Task: estimate the ML-r2SCAN+rVV10 result for zinc metasilicate (100)/boron arsenide (110) (remark: this method failed a lab check).
Answer: W_sep 1.06 J/m2

Q: What does ML-r2SCAN+rVV10 with HSE06 band edges give for a nickel(001) coating on rutile-type tin dioxide (101)?
A: The barrier height ΦBn is 0.01 eV.